Surrogate-model predictions

{"formula": "titanium aluminide (101)/C49-type titanium disilicide (111) interface", "xc": "ML-predicted r²SCAN+rVV10", "remark": "this method has passed no lab check, and failed one on pairs that react", "interfacial work of separation [J m⁻²]": 3.19}
{"formula": "rhenium(101̄0) [P6₃/mmc] on thallium bismuth sulfide (101̄4) [R3̄m]", "xc": "ML-predicted r²SCAN+rVV10", "remark": "this method failed a lab check: work of separation", "interfacial work of separation [J m⁻²]": 2.42}
{"formula": "indium phosphate (011) [Cmcm] on barium carbonate (101) [Pnma]", "xc": "ML-predicted r²SCAN+rVV10", "interfacial work of separation [J m⁻²]": 1.25}
{"formula": "vanadium(110) [Im3̄m] on trinickel silicide (111) [Pm3̄m]", "xc": "ML-predicted r²SCAN+rVV10", "interfacial work of separation [J m⁻²]": 5.1}
{"formula": "Pbcn Mo2C(010) on Cmc21 Si2N2O(110)", "xc": "ML-predicted r²SCAN+rVV10", "remark": "this method failed a lab check: work of separation", "interfacial work of separation [J m⁻²]": 2.92}
{"formula": "strontium nitride iodide (0001) [R3̄m] on AgScSe₂(101̄0) [P3̄m1]", "xc": "ML-predicted r²SCAN+rVV10", "interfacial work of separation [J m⁻²]": 0.98}
{"formula": "thallium indium ditelluride (110) [I4/mcm] on silver indium sulfide (110) [I4̄2d]", "xc": "ML-predicted r²SCAN+rVV10", "interfacial work of separation [J m⁻²]": 0.86}
{"formula": "iridium(100) [Fm3̄m] on bismuth oxide (010) [P2₁/c]", "xc": "ML-predicted r²SCAN+rVV10", "remark": "this method failed a lab check: work of separation", "interfacial work of separation [J m⁻²]": 1.28}
{"formula": "IrGe₄(0001) [P3₁21] on ZrW₂(111) [Fd3̄m]", "xc": "ML-predicted r²SCAN+rVV10", "interfacial work of separation [J m⁻²]": 4.1}
{"formula": "Cr(110) on VSi2(0001) (C40 structure)", "xc": "ML-predicted r²SCAN+rVV10", "remark": "this method has passed no lab check, and failed one on pairs that react", "interfacial work of separation [J m⁻²]": 4.71}
{"formula": "tantalum nitride (101̄0) [P6̄m2] on MgAu(100) [Pm3̄m]", "xc": "ML-predicted r²SCAN+rVV10", "interfacial work of separation [J m⁻²]": 2.22}
{"formula": "titanium disilicide (001) [Cmcm] on indium phosphide (110) [F4̄3m]", "xc": "ML-predicted r²SCAN+rVV10", "remark": "this method failed a lab check: work of separation", "interfacial work of separation [J m⁻²]": 1.22}
{"formula": "Hf₅Ge₃(101̄1) [P6₃/mcm] on Zr₃AlN(001) [Cmcm]", "xc": "ML-predicted r²SCAN+rVV10", "interfacial work of separation [J m⁻²]": 2.91}
{"formula": "R-3m Ca2PI(0001) on Fm-3m KCl(100)", "xc": "ML-predicted r²SCAN+rVV10", "interfacial work of separation [J m⁻²]": 0.14}
{"formula": "LaCd(110) [Pm3̄m] on FeCo(110) [Pm3̄m]", "xc": "ML-predicted r²SCAN+rVV10", "interfacial work of separation [J m⁻²]": 3.04}
{"formula": "I-4 ZnGa2Se4(100) on Pnma YFeO3(001)", "xc": "ML-predicted r²SCAN+rVV10", "interfacial work of separation [J m⁻²]": 0.48}
{"formula": "strontium(001)/divanadium carbide (111) interface", "xc": "ML-predicted r²SCAN+rVV10", "remark": "this method has passed no lab check, and failed one on pairs that react", "interfacial work of separation [J m⁻²]": 1.83}
{"formula": "aluminum diboride (101̄1) [P6/mmm] on barium hydride chloride (001) [P4/nmm]", "xc": "ML-predicted r²SCAN+rVV10", "remark": "this method failed a lab check: work of separation", "interfacial work of separation [J m⁻²]": 0.41}
{"formula": "BaMoO₃(100) [Pm3̄m] on lead zirconate (001) [Pbam]", "xc": "ML-predicted r²SCAN+rVV10", "remark": "this method failed a lab check: work of separation", "interfacial work of separation [J m⁻²]": 2.48}
{"formula": "R3m NiS(11-20) on Fm-3m NiSi2(110)", "xc": "ML-predicted r²SCAN+rVV10", "interfacial work of separation [J m⁻²]": 1.92}
{"formula": "actinium(110) [Fm3̄m] on copper aluminum oxide (011̄2) [R3̄m]", "xc": "ML-predicted r²SCAN+rVV10", "remark": "this method failed a lab check: work of separation", "interfacial work of separation [J m⁻²]": 1.02}
{"formula": "Zr₅Te₆(112̄0) [P3̄m1] on V₃Sb(100) [Pm3̄n]", "xc": "ML-predicted r²SCAN+rVV10", "interfacial work of separation [J m⁻²]": 2.61}
{"formula": "chrome carbide (100) [Pnma] on NbIr₃(100) [Pm3̄m]", "xc": "ML-predicted r²SCAN+rVV10", "interfacial work of separation [J m⁻²]": 5.75}
{"formula": "PdCu₃(110) [Pm3̄m] on RbTbSe₂(101̄4) [R3̄m]", "xc": "ML-predicted r²SCAN+rVV10", "remark": "this method failed a lab check: work of separation", "interfacial work of separation [J m⁻²]": 1.17}